# Estimates from a network trained on simulations for materials that may not exist (not calculations)

ML-r2SCAN+rVV10 run on Te₃Y₂ (R3̄m) finished: distance to the next valence band = 0.151 eV